Machine-learning estimates, not calculations

Formula  Method  Remark  Result
Li(110) on MoC(10−10) (tungsten carbide structure)  ML-r2SCAN+rVV10  this method has passed no lab check, and failed one on pairs that react  work of interfacial separation per unit area 2.97 J m⁻²
cubic TiC(100) grown on orthorhombic PbCl2(100)  ML-r2SCAN+rVV10  this method failed a lab check: work of separation  interface separation energy 0.36 J m⁻²
I4/mcm Hf2Si(001) on P21/c Ag2SiS3(001)  ML-r2SCAN+rVV10  this method failed a lab check: work of separation  interface separation energy 2.69 J m⁻²
W5Si3-type V5Si3(100) grown on orthorhombic Ba2ZnAs2(010)  ML-r2SCAN+rVV10  this method failed a lab check: work of separation  interface separation energy 1.71 J m⁻²
monoclinic HfO2(11-1) grown on trigonal BiPO4(10-10)  ML-r2SCAN+rVV10  -  interface separation energy 1.5 J m⁻²
B2 NdCd(110) grown on tetragonal MoO2(100)  ML-r2SCAN+rVV10  -  interface separation energy 2.37 J m⁻²
GeO2(0001) (quartz structure)/Cu3Au(111) interface  ML-r2SCAN+rVV10  this method failed a lab check: a work of adhesion's change between two substrates  work of interfacial separation per unit area 0.64 J m⁻²
tetragonal Mo3B2(100) grown on orthorhombic Ag3Sn(100)  ML-r2SCAN+rVV10  -  interface separation energy 2.72 J m⁻²
cubic La(100) grown on corundum-type Mg4Nb2O9(0001)  ML-r2SCAN+rVV10  this method failed a lab check: work of separation  interface separation energy 1.28 J m⁻²
tetragonal CuAu(101) grown on trigonal Sc2C(10-10)  ML-r2SCAN+rVV10  -  interface separation energy 2.57 J m⁻²
orthorhombic Pd3S(001) grown on B2 HoHg(100)  ML-r2SCAN+rVV10  -  interface separation energy 3.98 J m⁻²
Fm-3m Fe3Al(100) on P4/nmm PbBrF(001)  ML-r2SCAN+rVV10  this method failed a lab check: work of separation  interface separation energy 0.83 J m⁻²
YPO4(100) (zircon structure)/Cu(001) interface  ML-r2SCAN+rVV10  this method failed a lab check: a work of adhesion's change between two substrates  work of interfacial separation per unit area 0.83 J m⁻²
D019 Ti3Al(0001) grown on cubic LaPd3(111)  ML-r2SCAN+rVV10  -  interface separation energy 3.38 J m⁻²
orthorhombic PbO(100) grown on tetragonal Li2CN2(101)  ML-r2SCAN+rVV10  -  interface separation energy 0.3 J m⁻²
tetragonal HfSiS(001) grown on MgCu2-type YNi2(111)  ML-r2SCAN+rVV10  -  interface separation energy 2.04 J m⁻²